Calculated results with some random noise added

At the approximate HSE06 level, a complex of the Cu interstitial and the N_O substitutional defect at nearest-neighbour separation in baddeleyite-type HfO2 (remark: the host may rearrange around N_O–Cu_i(+6); N_O–Cu_i(+6) may not be converged) shows a binding energy (attraction positive) for N_O(+4) + Cu_i(+2) → N_O–Cu_i(+6) of -2.03 eV.